# Surrogate-model predictions for real and hypothetical materials

GaN–InGaN (18.75% In) heterointerface, coherently strained to (0001)-oriented AlN; ML-HSE06 + SOC (remark: this method failed a lab check); valence band offset E$_v$(first layer) − E$_v$(second layer): -0.31 eV
In$_{0.3125}$Ga$_{0.6875}$P$_{0.5625}$Sb$_{0.4375}$–InGaP (68.75% In) heterointerface, coherently strained to (001)-oriented In$_{0.125}$Al$_{0.875}$Sb; ML-HSE06 + SOC (remark: this method failed a lab check); valence band offset E$_v$(first layer) − E$_v$(second layer): 0.40 eV
SiGe (78.125% Ge)–GaAs heterointerface, coherently strained to (001)-oriented GaAs; ML-HSE06 + SOC (remark: this method failed a lab check); valence band offset E$_v$(first layer) − E$_v$(second layer): 0.40 eV
InAlAs (6.25% In)–AlAs heterointerface, coherently strained to (001)-oriented InP; ML-HSE06 + SOC (remark: this method failed a lab check); valence band offset E$_v$(first layer) − E$_v$(second layer): 0.03 eV
InGaAs (37.5% In)–In$_{0.5}$Al$_{0.0625}$Ga$_{0.4375}$As heterointerface, coherently strained to (110)-oriented Cd$_{0.0625}$Mg$_{0.9375}$Se; ML-HSE06 + SOC (remark: this method failed a lab check); valence band offset E$_v$(first layer) − E$_v$(second layer): 0.08 eV
InGaAs (31.25% In)–AlAsP (93.75% P) heterointerface, coherently strained to (001)-oriented GaAs; ML-HSE06 + SOC (remark: this method failed a lab check); valence band offset E$_v$(first layer) − E$_v$(second layer): 1.00 eV
AlGaN (93.75% Al)–In$_{0.125}$Al$_{0.3125}$Ga$_{0.5625}$N heterointerface, coherently strained to (0001)-oriented GaN; ML-HSE06 + SOC (remark: this method failed a lab check); valence band offset E$_v$(first layer) − E$_v$(second layer): -0.45 eV
In$_{0.8125}$Ga$_{0.1875}$As$_{0.6875}$P$_{0.3125}$–InAlAs (31.25% In) heterointerface, coherently strained to (001)-oriented GaAs$_{0.6875}$Sb$_{0.3125}$; ML-HSE06 + SOC (remark: this method failed a lab check); valence band offset E$_v$(first layer) − E$_v$(second layer): 0.32 eV
InGaAs (6.25% In)–GaAs heterointerface, coherently strained to (001)-oriented InAs; ML-HSE06 + SOC (remark: this method failed a lab check); valence band offset E$_v$(first layer) − E$_v$(second layer): -0.01 eV
In$_{0.0625}$Al$_{0.125}$Ga$_{0.8125}$N–AlN heterointerface, coherently strained to (0001)-oriented GaN; ML-HSE06 + SOC (remark: this method failed a lab check); valence band offset E$_v$(first layer) − E$_v$(second layer): 0.49 eV
AlGaAs (43.75% Al)–CdMgS (6.25% Cd) heterointerface, coherently strained to (001)-oriented InP; ML-HSE06 + SOC (remark: this method failed a lab check); valence band offset E$_v$(first layer) − E$_v$(second layer): 2.20 eV
In$_{0.4375}$Al$_{0.375}$Ga$_{0.1875}$As–GaAs heterointerface, coherently strained to (001)-oriented GaAs; ML-HSE06 + SOC (remark: this method failed a lab check); valence band offset E$_v$(first layer) − E$_v$(second layer): -0.06 eV
In0.0625Ga0.9375As/Hg0.1875Zn0.5625Mg0.25Se on GaAs(001); ML-HSE06 + SOC (remark: this method failed a lab check); valence band offset E$_v$(first layer) − E$_v$(second layer): 0.82 eV
Zn$_{0.625}$Mg$_{0.375}$S$_{0.9375}$Te$_{0.0625}$–AlGaAs (43.75% Al) heterointerface, coherently strained to (001)-oriented GaP$_{0.6875}$Sb$_{0.3125}$; ML-HSE06 + SOC (remark: this method failed a lab check); valence band offset E$_v$(first layer) − E$_v$(second layer): -1.19 eV
ZnMgS (37.5% Zn)–CdSSe (12.5% Se) heterointerface, coherently strained to (001)-oriented InP; ML-HSE06 + SOC (remark: this method failed a lab check); valence band offset E$_v$(first layer) − E$_v$(second layer): -0.37 eV
Zn0.1875Cd0.8125Te/Hg0.5625Mg0.4375Te on Zn0.375Cd0.625Te(001); ML-HSE06 + SOC (remark: this method failed a lab check); valence band offset E$_v$(first layer) − E$_v$(second layer): -0.02 eV
In0.125Al0.875P/In0.8125Al0.1875As0.875Sb0.125 on GaP(001); ML-HSE06 + SOC (remark: this method failed a lab check); valence band offset E$_v$(first layer) − E$_v$(second layer): -1.48 eV
InGaP (62.5% In)–AlAsSb (37.5% Sb) heterointerface, coherently strained to (110)-oriented AlAs$_{0.375}$P$_{0.625}$; ML-HSE06 + SOC (remark: this method failed a lab check); valence band offset E$_v$(first layer) − E$_v$(second layer): -0.57 eV
Al0.1875Ga0.8125As/Si0.96875Ge0.03125 on Zn0.25Cd0.75Se(001); ML-HSE06 + SOC (remark: this method failed a lab check); valence band offset E$_v$(first layer) − E$_v$(second layer): -0.07 eV
SiGe (62.5% Ge)–SiGe (81.25% Ge) heterointerface, coherently strained to (001)-oriented GaAs; ML-HSE06 + SOC (remark: this method failed a lab check); valence band offset E$_v$(first layer) − E$_v$(second layer): -0.12 eV
AlSb–GaAsP (68.75% P) heterointerface, coherently strained to (001)-oriented GaP; ML-HSE06 + SOC (remark: this method failed a lab check); valence band offset E$_v$(first layer) − E$_v$(second layer): 1.12 eV
AlGaAs (43.75% Al)–GaAsP (87.5% P) heterointerface, coherently strained to (001)-oriented GaAs; ML-HSE06 + SOC (remark: this method failed a lab check); valence band offset E$_v$(first layer) − E$_v$(second layer): -0.02 eV
InAlN (31.25% In)–AlN heterointerface, coherently strained to (0001)-oriented ZnO; ML-HSE06 + SOC (remark: this method failed a lab check); valence band offset E$_v$(first layer) − E$_v$(second layer): 0.34 eV
In$_{0.1875}$Al$_{0.125}$Ga$_{0.6875}$As–AlGaAs (68.75% Al) heterointerface, coherently strained to (001)-oriented GaAs; ML-HSE06 + SOC (remark: this method failed a lab check); valence band offset E$_v$(first layer) − E$_v$(second layer): 0.40 eV
Hg$_{0.625}$Zn$_{0.375}$S$_{0.8125}$Te$_{0.1875}$–CdS heterointerface, coherently strained to (001)-oriented Zn$_{0.0625}$Cd$_{0.9375}$S; ML-HSE06 + SOC (remark: this method failed a lab check); valence band offset E$_v$(first layer) − E$_v$(second layer): 0.78 eV
InAs–In$_{0.4375}$Al$_{0.0625}$Ga$_{0.5}$As heterointerface, coherently strained to (001)-oriented GaSb; ML-HSE06 + SOC (remark: this method failed a lab check); valence band offset E$_v$(first layer) − E$_v$(second layer): -0.15 eV
AlAsSb (68.75% Sb)–Hg$_{0.5}$Zn$_{0.4375}$Cd$_{0.0625}$S heterointerface, coherently strained to (001)-oriented GaSb; ML-HSE06 + SOC (remark: this method failed a lab check); valence band offset E$_v$(first layer) − E$_v$(second layer): 0.76 eV
ZnMgS (18.75% Zn)–ZnCdS (43.75% Zn) heterointerface, coherently strained to (001)-oriented Si$_{0.75}$Ge$_{0.25}$; ML-HSE06 + SOC (remark: this method failed a lab check); valence band offset E$_v$(first layer) − E$_v$(second layer): -0.77 eV
InP–HgSe heterointerface, coherently strained to (001)-oriented Al$_{0.4375}$Ga$_{0.5625}$As; ML-HSE06 + SOC (remark: this method failed a lab check); valence band offset E$_v$(first layer) − E$_v$(second layer): -0.36 eV
Ga0.75Al0.25Sb/Hg0.375Cd0.625S on GaSb(001); ML-HSE06 + SOC (remark: this method failed a lab check); valence band offset E$_v$(first layer) − E$_v$(second layer): 1.30 eV
MgSe0.75Te0.25/Al0.0625Ga0.9375As0.75Sb0.25 on InAs(001); ML-HSE06 + SOC (remark: this method failed a lab check); valence band offset E$_v$(first layer) − E$_v$(second layer): -1.63 eV
InGaP (62.5% In)–In$_{0.25}$Al$_{0.125}$Ga$_{0.625}$As heterointerface, coherently strained to (001)-oriented GaAs; ML-HSE06 + SOC (remark: this method failed a lab check); valence band offset E$_v$(first layer) − E$_v$(second layer): -0.45 eV